Q: What does ML-HSE give for FSY (space group P3m1, no. 156)?
A: The n_max − n_min is 0.080.

Task: estimate the ML-HSE result for a Ni substitutional on Li in InLiSe2 (space group Pna21, no. 33) (remark: further charges may be stable).
Answer: donor ionization energy (+/0) 1.07 eV

Q: What does ML-r2SCAN with HSE06 band edges give for HfRu/AlAs (001) (remark: this method failed a lab check)?
A: The ΦBp is 1.22 eV.

Q: What does ML-r²SCAN give for Ba3F10Zr (space group Cmcm, no. 63) (T/K = 300)?
A: The lattice thermal conductivity at a crystallite size of 100 nm is 0.89 W m⁻¹ K⁻¹.

Task: estimate the ML-r²SCAN result for Zn2SeS (space group Cm).
Answer: maximum thickness-shear electromechanical coupling coefficient k² 0.1 %

Q: What does ML-r²SCAN give for In9Mg2Zn (space group P4/mmm, no. 123)?
A: The 650 nm reflectance is 91.4 %.

Task: estimate the ML-r2SCAN+rVV10 result for BeCdTe4Zn2 (space group Cc, no. 9) (T/K = 300).
Answer: median relaxation time of heat-carrying phonons 83 ps

Q: What does ML-r2SCAN and HSE06 give for GaIrLaO6 (space group P-31c, no. 163)?
A: The sum of IR intensities is 10399 km/mol.

Q: What does ML-r²SCAN give for Mo5Nb6Ru (space group Immm, no. 71)?
A: The Im ε_inter at ħω = 5 eV is 19.2.

Q: What does ML-r²SCAN give for Au2Ba2SnZn3 (space group Cmcm, no. 63)?
A: The Im ε_inter at ħω = 3 eV is 9.8.

Task: estimate the ML-r²SCAN result for Ga3MgPd12 (space group P4/mmm, no. 123).
Answer: real dielectric function ε1(633 nm) -4.1

Q: What does ML-r2SCAN shifted to the HSE06 gap give for Ca2F12Li2NdY (space group P1, no. 1)?
A: The lowest photon energy with direct absorption coefficient α_dir ≥ 10 μm⁻¹ is 10.04 eV.

Q: What does ML-r2SCAN+rVV10 give for TaIr3 (100) deposited on RuO2 (100)?
A: The work function difference (TaIr3 minus RuO2) is -0.84 eV.

Task: estimate the ML-r²SCAN result for Fe7Mn2Si3 (space group P-3m1, no. 164).
Answer: magnitude of the spin polarisation of the Fermi-level density of states 0.9 %

Task: estimate the ML-r2SCAN+rVV10 result for Au5Ba2Cu2Hf (space group C2/m, no. 12).
Answer: elastic constant C11 107 GPa

Task: estimate the ML-r²SCAN result for RbLiS2O7 (space group P-1).
Answer: elastic constant C66 12.1 GPa